Estimates for ideal, clean interfaces

* ScPt(110)/Sr$_{2}$Nb$_{2}$O$_{7}$(010) interface: surrogate r²SCAN+rVV10 (remark: this method failed a lab check: work of separation) W$_{sep}$ 1.52 J m⁻²
* NbIr$_{3}$(110)/AlInP$_{2}$(001) [zincblende (100)] interface: surrogate r²SCAN+rVV10 (remark: this method failed a lab check: work of separation) W$_{sep}$ 2.92 J m⁻²
* Nb$_{4}$AlC$_{3}$(0001)/RuB$_{2}$(100) interface: surrogate r²SCAN+rVV10 W$_{sep}$ 4.71 J m⁻²
* tetragonal MoO$_{2}$(100)/YH$_{2}$(111) interface: surrogate r²SCAN+rVV10 W$_{sep}$ 2.13 J m⁻²
* InS(100)/SrF$_{2}$(110) interface: surrogate r²SCAN+rVV10 W$_{sep}$ 0.5 J m⁻²
* BaMoO$_{3}$(100)/Ti(0001) interface: surrogate r²SCAN+rVV10 W$_{sep}$ 4.11 J m⁻²
* Pt(001) coating on TaN-terminated ε-TaN-structured TaN(0001): surrogate r²SCAN+rVV10 (remark: this method has passed no lab check, and failed one on pairs that react) W$_{sep}$ 2.69 J m⁻²
* Mo$_{3}$Te$_{4}$(01$\bar{1}$2)/LaCuOSe(102) interface: surrogate r²SCAN+rVV10 (remark: this method failed a lab check: work of separation) W$_{sep}$ 0.5 J m⁻²